Predictions of a model fitted to DFT for real and hypothetical materials

ML-HSE06 with spin–orbit coupling run on InxGa1−xAs (x = 0.5)/InxAl1−xAs (x = 0.4375), coherently strained to (110)-oriented InP (remark: this method failed a lab check) finished: VBO (In0.5Ga0.5As relative to In0.4375Al0.5625As) = 0.29 eV
ML-RPBE run on Ru6ScY5(011) surface [Immm] finished: N adsorption energy (RPBE) = -1.45 eV